Estimated by a model fitted to DFT

According to ML-estimated HSE06, a defect pair of a substitutional Be atom and vanadium in an interstitial position in diamond cubic silicon (space group Fd-3m, cubic) has an E_bind (neutral defects, energy released on pairing) of 3.44 eV.
At the ML-estimated HSE06 level, a complex of a nitrogen atom occupying an oxygen site and tin on the zirconium site in monoclinic ZrO2 (space group P21/c) (remark: shallow levels aren't counted) shows a E_C − ε(+4/+3) of 3.97 eV.
At the ML-predicted HSE06 level, Li on Ga's site next to Te on N's site in wurtzite GaN (remark: shallow levels aren't counted) shows a E(+2/+1) − E_VBM of 0.85 eV.
At the surrogate HSE06 level, the first-neighbour pair formed by Ni at an interstitial site and the Al-on-Hf substitution in HfO2 (space group Pca21) shows a binding energy (positive if they attract) (Fermi level at the conduction band's bottom) of 0.26 eV.